Machine-learning estimates

Ag(111) contact to 1L-SnSe; ML-r²SCAN+rVV10 with HSE06 band edges (remark: this method failed a lab check); electron injection barrier: 0.69 eV
monoclinic Ba<sub>20</sub>OTe<sub>19</sub> (Cc); ML-r²SCAN+rVV10; incompressibility: 31.1 GPa